Neural-network predictions for possibly hypothetical materials:

According to ML-r²SCAN+rVV10, rhombohedral KCa₃Bi₃SnO₁₂ (space group R3̄m) has a bulk modulus of 128 GPa.
At the ML-HSE06 + spin-orbit coupling level, the AlₓGa₁₋ₓN (x = 0.8125)–InₓGa₁₋ₓN (x = 0.25) heterointerface on AlN(101̄0) (remark: this method failed a lab check) shows a ΔEc (second layer relative to the first layer) of -1.57 eV.
At the ML-r²SCAN with hybrid band edges level, a-B₂Sr₂O₅ on top of ML MoTe₂ (remark: a learned potential made the glass; this method failed a lab check) shows a ΔEc (insulator relative to the semiconductor) of 3.08 eV.
At the ML-r2SCAN level, tetragonal Dy₂Ta₆B₂Sb₃As₂ (space group P4/nmm) shows a bulk resistivity at room temperature of 37.9 uOhm cm.
According to ML-r2SCAN, trigonal Ba₈Hf₃Nb₄O₂₄ (barium hafnium niobium oxide) (space group P3̄m1) has a G of 82 GPa.
At the ML-r2SCAN level, melt-quenched amorphous Ga₀.₈₇Y₀.₁₃O₁.₅ (remark: a learned potential made the glass) shows a form. energy of -2.42 eV atom⁻¹.
According to ML-r2SCAN, rhombohedral CsB₄P₂ (space group R3̄m) has a G of 41.2 GPa.
At the ML-r²SCAN+rVV10 level, a (010)-oriented surface of orthorhombic Rb₂Ni₃Se₄ (rubidium nickel selenide) (space group Fmmm) shows a surface formation energy of 0.29 J/m^2.
At the ML-r2SCAN level, the orthorhombic intermetallic Y₇Ru₂Bi₂ (150) surface (space group Imm2) shows a r²SCAN ΔE_ads(S) of -3.79 eV.
At the ML-r²SCAN with HSE06 band edges level, AlN(0001̄) covered by ErGa₂ (remark: this method failed a lab check; 4f levels left out) shows an electron Schottky barrier of 2.43 eV.
At the ML-r²SCAN+rVV10 level, the Cu(001)/Nb-terminated Nb₂AlC(0001) interface (remark: this method failed a lab check) shows a work of interfacial separation per unit area of 4.33 J/m^2.
At the ML-HSE06 level, RbSbCl4 (space group P213) shows an optical dielectric constant of 3.13.
According to ML-r²SCAN+rVV10 with HSE06 band edges, interstitial H in Ag2SnSe2S (space group Cmc21) (in the growth that favours it most) (remark: further charges may be stable) has a formation energy ΔEf with the Fermi level at the center of the bandgap of 1.01 eV.
According to ML-r2SCAN, melt-quenched amorphous S₅₂Te₄₈ (remark: a learned potential made the glass) has a static dielectric constant of 20.4.
At the ML-r²SCAN+rVV10 level, bcc Mo(100)/rock-salt MgO(100), coincidence cell 2 (remark: this method failed a lab check) shows an interface separation energy of 1.16 J/m^2.
At the ML-r²SCAN with HSE06 band edges level, substitutional Cl on the O site in monoclinic LaSbSiO₆ (space group P2₁/m) (remark: further charges may be stable) shows a (0/1−) charge transition level above the VBM of 4.00 eV.
According to ML-r2SCAN, amorphous Zr67Fe27Y6 oxide (remark: a learned potential made the glass) has a static dielectric constant of 21.9.
At the ML-r²SCAN+rVV10 with HSE06 band edges level, the trigonal ZrS₂(0001)/tetragonal BiOI(001) interface shows a ΔEv (film relative to the substrate) of 0.13 eV.
At the ML-r²SCAN and r²SCAN+rVV10 level, triclinic Ca[B(SH)₄]₂ (space group P1̄) shows an optical dielectric constant of 3.55.
At the ML-r²SCAN with HSE06 band edges level, substitutional F on the O site in cubic BaSnO₃ (barium tin oxide) (space group Pm3̄m) (growth conditions most conducive to defect formation) (remark: further charges may be stable) shows a formation energy ΔEf with the Fermi level at the center of the bandgap of -0.90 eV.
At the ML-HSE06, on the structure from r²SCANh level, hexagonal RuV₃O₉ (ruthenium vanadium oxide) (space group P6₃22) shows an ε∞ (HSE06) of 5.50.
At the ML-r2SCAN level, monoclinic MgZr₃Sn₂O₁₀ (magnesium zirconium tin oxide) (space group Pc) shows a r2SCAN electronic dielectric constant of 4.77.
At the ML-r2SCAN level, ZnO(0001) covered by Mg₂Au shows an interfacial energy of -3.24 J/m^2.
At the ML-r2SCAN level, rhombohedral Ba₄Ca₅Mn₈TiO₂₇ (space group R3̄m) shows a bulk modulus of 145 GPa.
According to ML-r2SCAN, triclinic KAg₁₁Rh₆F₃₆ (potassium silver rhodium fluoride) (space group P1) has a G of 13.3 GPa.
At the ML-r²SCAN+rVV10 level, tetragonal TlInTe₂(100)/CaFe2O4-type SrY₂O₄(100) (remark: this method failed a lab check) shows an interface separation energy of 0.42 J/m^2.
At the ML-r²SCAN+rVV10 level, cubic LaSn₃(111)/C49 ZrSi₂(001) (remark: this method failed a lab check) shows an interface separation energy of 1.53 J/m^2.
According to ML-r2SCAN, Y9Zn4CuAu10 (space group I4/mmm) has a ΔHf of -0.76 eV atom⁻¹.
According to ML-r²SCAN+rVV10, a (0001)-oriented surface of rhombohedral PtO₂ (platinum oxide) (space group R3̄m) (from the bulk band edges) has a VBM depth below vacuum of 7.75 eV.
At the ML-r²SCAN+rVV10 level, a PdTe₂ contact to ML MoSe₂ shows an ideal work of separation (unrelaxed) of 0.29 J/m^2.
According to ML-r²SCAN+rVV10, cubic MgAg(100)/cubic Nb₃Ge(100) (remark: this method failed a lab check) has an interface separation energy of 2.65 J/m^2.
According to ML-r2SCAN, tetragonal intermetallic Ca₃YIn₁₂ (space group P4/mmm) has an estimated band gap of 0.00 eV.